Ca<sub>4</sub>ZrO<sub>6</sub> (R-3c), (10-14) facet, from the bulk band edges; ML-HSE; ionization potential 5.10 eV
ScTiAu<sub>4</sub>Al<sub>2</sub> (P4/mmm); ML-r²SCAN; plasma frequency 4.78 eV
amorphous P0.7Y0.3O1.6N0.4 on monolayer WS2; ML-r2SCAN with hybrid band edges (remark: a learned potential made the glass; this method failed a lab check); electron barrier 2.69 eV
Sn(PO<sub>4</sub>)Cl (Pnma); ML-r²SCAN; bulk modulus 49.2 GPa
Al0.625Ga0.375Sb/In0.5625Al0.125Ga0.3125As0.25Sb0.75 on GaAs0.0625Sb0.9375(001); ML-HSE06 + spin-orbit coupling (remark: this method failed a lab check); hole barrier from the first layer into the second -0.19 eV
K5Rb6Co3Po10 (C2/m); ML-r2SCAN+rVV10; hole mass 3.4 m_e
Mg2Fe2Tc2O9 (P-3c1); ML-r²SCAN; mean linear thermal expansion at 300 K 7.1 ppm/K
La<sub>2</sub>VGe<sub>3</sub>AsRu<sub>3</sub> (C222); ML-r²SCAN; plasma frequency 2.60 eV
interface of Ge<sub>0.4375</sub>Si<sub>0.5625</sub> with Ge<sub>0.25</sub>Si<sub>0.75</sub> on a (001) Si<sub>0.75</sub>Ge<sub>0.25</sub> substrate; ML-HSE06 + spin-orbit coupling (remark: this method failed a lab check); hole barrier from the first layer into the second 0.19 eV
MoSSe monolayer (Se side down)/HfTe<sub>2</sub> interface; ML-r2SCAN+rVV10; unrelaxed work of separation 0.26 J/m²
interface of In<sub>0.0625</sub>Al<sub>0.3125</sub>Ga<sub>0.625</sub>N with Ga<sub>0.5625</sub>Al<sub>0.4375</sub>N on a (0001) ZnO substrate; ML-HSE06 + spin-orbit coupling (remark: this method failed a lab check); hole barrier from the first layer into the second 0.07 eV
BiPtTiO<sub>6</sub> (P312), (11-20) facet; ML-r2SCAN+rVV10; work function 6.41 eV
two-layer HfPS<sub>3</sub> slab; ML-r2SCAN+rVV10 (remark: this method failed a lab check); work of separation 0.263 J/m²
CdZnSe2 (P-4m2), Se on Zn's site; ML-HSE (remark: further charges may be stable); transition level above valence band (+1/0) 0.44 eV
a-InGeTeSe (atomic ratio In:Ge:Te:Se = 11:20:52:17); ML-r2SCAN+rVV10 (remark: a learned potential made the glass); Young's modulus 22.3 GPa
interface of InP with GaSb<sub>0.1875</sub>As<sub>0.8125</sub> on a (001) In<sub>0.3125</sub>Al<sub>0.6875</sub>P substrate; ML-HSE06 + spin-orbit coupling (remark: this method failed a lab check); hole barrier from the first layer into the second -0.60 eV